# Learned estimates of DFT results for known or invented materials

Calculations on a BaAg5(10-10)/CuInTe2(103) stack with ML-r2SCAN+rVV10 (remark: this method failed a lab check) yield an interface separation energy of 1.33 J/m^2. Calculations on the (211) surface of Eu5Cu2O8 (I4/mmm) with ML-DFT-r2SCAN yield a surface formation energy of 1.05 J/m^2. With ML-r2SCAN+rVV10, we obtain for amorphous Ge45Fe24Zr19Ta12 oxide (remark: a learned potential made the glass) an energy of formation from the elements of -2.37 eV per atom. With ML-DFT-r2SCAN, we obtain for the O–F antisite pair in Rb2(O2)F6 (P1, no. 1) (charge: 0) a formation energy of a close antisite pair of 1.16 eV. With ML-HSE06 + SOC, we obtain for the Zn0.75Cd0.25Se0.25Te0.75–Al0.5625In0.4375Sb heterointerface, strained to InP (001) (remark: this method failed a lab check) a ΔEv (Zn0.75Cd0.25Se0.25Te0.75 relative to In0.4375Al0.5625Sb) of -0.85 eV. With ML-DFT-r2SCAN, we obtain for a Ni4B3/InP(001) Schottky contact an energy per unit interface area of 1.07 J/m^2. With ML-DFT-r2SCAN, we obtain for AgCuFeCrO4 (P2/c) an estimated band-gap energy of 0.76 eV. Calculations on a-B0.56Ca0.41Y0.03O1.295 with ML-r2SCAN+rVV10 (remark: a learned potential made the glass) yield a modulus of elasticity in tension of 66 GPa. With ML-r2SCAN+rVV10, we obtain for BaZr3Se8O23 (P-1, no. 2) a hole effective mass mh* of 7.2 m_0. Calculations on Na2Ca3PuS6 (Ima2, no. 46) with ML-DFT-r2SCAN yield an ε(0) of 12.9. Calculations on a SrPd2(111)/Ag3Sn(001) stack with ML-r2SCAN+rVV10 (remark: this method failed a lab check) yield an interface separation energy of 1.94 J/m^2. Calculations on a-Al0.54Si0.46OxNy (N/(N+O) = 0.17) with ML-r2SCAN with HSE06's shift (remark: a learned potential made the glass; this method failed a lab check) yield an estimated Eg (Tauc) of 5.66 eV. Calculations on a-Te0.34In0.32Zn0.3Hf0.04O1.54 with ML-r2SCAN+rVV10 (remark: a learned potential made the glass) yield a mass density (ρ) of 6.17 g cm⁻³. Calculations on MnSb24Se24S23 (P1, no. 1) with ML-DFT-HSE06 yield an estimated band-gap energy of 0.82 eV. Calculations on CaNiGe2 (Immm, no. 71) with ML-DFT-r2SCAN yield a shear modulus of 48.3 GPa. Calculations on S_Zn in kesterite-type Cu2ZnSnS4 with ML-r2SCAN+rVV10 with HSE06 band edges (remark: further charges may be stable) yield a (-1/0) charge transition level above the VBM of 0.94 eV. Calculations on a Nb2Fe(112) slab (I4/mmm, no. 139) with ML-DFT-PBEsol yield an E_vac − EF of 3.75 eV. With ML-r2SCAN+rVV10, we obtain for K2Hf6P3Te6 (P-31m, no. 162) an estimated band-gap energy of 0.00 eV. Calculations on a Ta4IrRhSe6S6(001) slab (P4/mmm, no. 123) with ML-r2SCAN+rVV10 yield an E_vac − EF of 5.63 eV. Calculations on Ti3Sr on amorphous Al2O3 with ML-DFT-r2SCAN (remark: a learned potential made the glass; this method failed a lab check) yield a WF_eff of 3.22 eV. Calculations on a Li2O(111)/VS4(11-1) stack with ML-r2SCAN+rVV10 (remark: this method failed a lab check) yield an interface separation energy of 0.27 J/m^2. Calculations on CsKNa2Li12Si4Se16 (I4/m, no. 87) with ML-DFT-r2SCAN (remark: without LO-TO splitting) yield a highest-frequency Γ mode without LO–TO splitting of 489 cm-1. With ML-r2SCAN and r2SCAN+rVV10, we obtain for SrScAgO3 (Cmcm, no. 63) an ε(0) of 16.3. Calculations on ZrAlCoGe2Se4 (Pna21, no. 33) with ML-G0W0 with spin-orbit coupling yield an estimated band-gap energy of 0.83 eV. With ML-DFT-r2SCAN, we obtain for YSc2N3 (P-3m1) a CBM effective mass of 0.240 m_0. Calculations on a CaLa5(10-10) slab (P-3m1, no. 164) with ML-DFT-r2SCAN yield an E_vac − EF of 2.89 eV. Calculations on Te vacancy in BaInAlTe4 (P4/nbm) with ML-DFT-HSE06 (remark: further charges may be stable) yield a (0/+1) charge transition level above the VBM of 0.79 eV. Calculations on F_S in Ag2CdSnSe2S2 (Fmm2, no. 42) (Δμ at the growth limit of lowest defect ΔHf) with ML-r2SCAN+rVV10 with HSE06 band edges (remark: further charges may be stable) yield a defect formation enthalpy with the Fermi energy at midgap of 1.15 eV. With ML-DFT-r2SCAN, we obtain for NbCo2Pd (R-3m, no. 166) a shear modulus of 95 GPa. With ML-DFT-r2SCAN, we obtain for the amorphous ZrO2–Os3Ru interface (remark: a learned potential made the glass; this method failed a lab check) a WF_eff of 4.49 eV. Calculations on a CsBiSc2O6(11-20) slab (R-3, no. 148) with ML-DFT-r2SCAN yield a VBM depth below vacuum of 5.79 eV. Calculations on a-Si0.6K0.29B0.11O1.51 with ML-r2SCAN with HSE06's shift (remark: a learned potential made the glass; this method failed a lab check) yield an estimated Eg (Tauc) of 6.34 eV.